SmCrGeO₅ [Pbam, No. 55], (041) face, from the bulk band edges by ML-DFT-HSE06 (remark: 4f levels left out) => ionization potential (IP) 6.93 eV
ScTa$_{3}$O$_{9}$ [C2/c, no. 15], (11-1) slab, from the bulk band edges by ML-DFT-r2SCAN => ionization potential (IP) 8.58 eV
Mg$_{4}$SiO$_{4}$ [P4$_{2}$/n, no. 86], (110) slab, from the bulk band edges by ML-DFT-HSE06 => ionization potential (IP) 3.55 eV
BaU2InAgO8 [P21], (100) surface, from the bulk band edges by ML-DFT-r2SCAN => ionization potential (IP) 4.98 eV
CsAg$_{2}$(OH)$_{3}$ [P2$_{1}$/m, no. 11], (100) slab, from the bulk band edges by ML-DFT-HSE06 => ionization potential (IP) 4.68 eV
CsNdTe$_{2}$ [R-3m, no. 166], (0001) slab, from the bulk band edges by ML-DFT-HSE06 (remark: 4f levels left out) => ionization potential (IP) 1.98 eV
AlZnGaSiN$_{4}$ [Cm, no. 8], (001) slab, from the bulk band edges by ML-DFT-HSE06 => ionization potential (IP) 6.53 eV
Sr$_{2}$MoO$_{5}$ [Pnma, no. 62], (001) slab, from the bulk band edges by ML-DFT-r2SCAN => ionization potential (IP) 4.33 eV
Sr5Te4Se [P3m1], (11-20) surface, from the bulk band edges by ML-r2SCAN+rVV10 => ionization potential (IP) 4.67 eV
Ba$_{3}$Cr$_{2}$O$_{6}$ [R-3c, no. 167], (21-31) slab, from the bulk band edges by ML-r2SCAN+U => ionization potential (IP) 3.57 eV
LaTa3O9 [Pnma], (010) surface, from the bulk band edges by ML-DFT-r2SCAN => ionization potential (IP) 6.53 eV
B$_{2}$SO$_{6}$ [I-42m, no. 121], (211) slab, from the bulk band edges by ML-DFT-r2SCAN => ionization potential (IP) 9.29 eV
VNiAsO$_{6}$ [P2$_{1}$, no. 4], (001) slab, from the bulk band edges by ML-r2SCAN+U => ionization potential (IP) 8.29 eV
Mg$_{2}$Sc$_{2}$O$_{5}$ [Pbam, no. 55], (010) slab, from the bulk band edges by ML-DFT-r2SCAN => ionization potential (IP) 5.87 eV
Ag$_{2}$CdSiTe$_{2}$S$_{2}$ [C2, no. 5], (001) slab, from the bulk band edges by ML-DFT-r2SCAN => ionization potential (IP) 5.25 eV
CaB$_{2}$TeO$_{6}$ [P1, no. 1], (1-11) slab, from the bulk band edges by ML-DFT-HSE06 => ionization potential (IP) 7.24 eV
Y$_{2}$In$_{2}$O$_{3}$Se$_{2}$ [I4/mmm, no. 139], (100) slab, from the bulk band edges by ML-DFT-HSE06 => ionization potential (IP) 4.52 eV
Ni$_{3}$(GaO$_{3}$)$_{2}$ [Pnnm, no. 58], (011) slab, from the bulk band edges by ML-r2SCAN+U => ionization potential (IP) 6.04 eV
SrCaLa$_{4}$Zr$_{2}$Se$_{12}$ [C2, no. 5], (001) slab, from the bulk band edges by ML-DFT-r2SCAN => ionization potential (IP) 4.42 eV
Tl$_{2}$CaTe$_{2}$ [R-3m, no. 166], (0001) slab, from the bulk band edges by ML-DFT-r2SCAN => ionization potential (IP) 3.32 eV
tin(IV) oxide (SnO$_{2}$) [P2$_{1}$/c, no. 14], (010) slab, from the bulk band edges by ML-DFT-HSE06 => ionization potential (IP) 8.92 eV
Mg$_{4}$CdSe$_{5}$ [I-4, no. 82], (103) slab, from the bulk band edges by ML-DFT-HSE06 => ionization potential (IP) 6.80 eV
InGaP$_{2}$ [P-1, no. 2], (10-1) slab, from the bulk band edges by ML-DFT-r2SCAN => ionization potential (IP) 5.30 eV
SrCuCrTe$_{3}$ [P2$_{1}$/m, no. 11], (100) slab, from the bulk band edges by ML-DFT-HSE06 => ionization potential (IP) 4.09 eV
AlIO4 [R-3], (11-20) surface, from the bulk band edges by ML-DFT-HSE06 => ionization potential (IP) 8.64 eV
BaGeSiS$_{4}$ [P2$_{1}$/m, no. 11], (110) slab, from the bulk band edges by ML-DFT-HSE06 => ionization potential (IP) 6.19 eV
ScInTe$_{3}$ [Pnma, no. 62], (001) slab, from the bulk band edges by ML-DFT-HSE06 => ionization potential (IP) 5.53 eV
Sn4Cu2O7 [P21/c], (100) surface, from the bulk band edges by ML-DFT-r2SCAN => ionization potential (IP) 4.75 eV
Na$_{3}$MnCr$_{3}$S$_{8}$ [R-3m, no. 166], (0001) slab, from the bulk band edges by ML-DFT-HSE06 => ionization potential (IP) 3.02 eV
BiGa$_{2}$As$_{3}$ [Cc, no. 9], (010) slab, from the bulk band edges by ML-DFT-HSE06 => ionization potential (IP) 4.81 eV
SrZn$_{2}$N$_{2}$ [P-3m1, no. 164], (01-11) slab, from the bulk band edges by ML-DFT-r2SCAN => ionization potential (IP) 3.00 eV
Ta$_{2}$Ni$_{3}$S$_{8}$ [Pbam, no. 55], (100) slab, from the bulk band edges by ML-DFT-HSE06 => ionization potential (IP) 6.07 eV